Surrogate-model predictions

crystal; theory; remark; work of separation [J/m²]
film of Sn(100) on NaF(001); surrogate r2SCAN+rVV10; this method failed a lab check: a work of adhesion's change between two substrates; 0.3
Pm-3m CoAl(100) on Fm-3m LaS(100); surrogate r2SCAN+rVV10; -; 3.2
R-3 MgPdF₆(01-12)/P6₃mc GaN(10-10) interface; surrogate r2SCAN+rVV10; -; 1.2
P3₁21 Te(10-10)/Pca2₁ ZrO₂(100) interface; surrogate r2SCAN+rVV10; -; 0.3
Imm2 SrSi₆N₈(110)/P-3m1 MgCl₂(0001) interface; surrogate r2SCAN+rVV10; -; 0.1
film of W(110) on TiAl-ended Ti₃AlC(111); surrogate r2SCAN+rVV10; this method has passed no lab check, and failed one on pairs that react; 5.6
Fd-3m LaNi₂(110)/Fm-3m LiI(111) interface; surrogate r2SCAN+rVV10; this method failed a lab check: work of separation; 0.9
Cmcm HfGe₂(001)/I4₁/a CaMoO₄(001) interface; surrogate r2SCAN+rVV10; this method failed a lab check: work of separation; 1
Pm-3m ZrIr3(111) on Fd-3m LaMg2(111); surrogate r2SCAN+rVV10; -; 3.3
R3m GeTe(11-20)/Pm-3m CsPbBr₃(100) interface; surrogate r2SCAN+rVV10; -; 0.3
Pm-3m CoGa(110) on Fd-3m LaPt2(111); surrogate r2SCAN+rVV10; -; 2.7
R-3c Ni3C(11-23) on Pm-3m ErMg(100); surrogate r2SCAN+rVV10; -; 4
Fm-3m Cu(100) on P-62m Pd2Ge(11-21); surrogate r2SCAN+rVV10; -; 3
film of Pt₃Sn(111) on Mg-ended KMgF₃(001); surrogate r2SCAN+rVV10; this method failed a lab check: a work of adhesion's change between two substrates; 0.5
film of CuZn(110) on brookite-type TiO₂(110); surrogate r2SCAN+rVV10; this method failed a lab check: a work of adhesion's change between two substrates; 0.6
I4/mmm TiGa3(112) on Cmc21 Ge2ON2(110); surrogate r2SCAN+rVV10; this method failed a lab check: work of separation; 2.2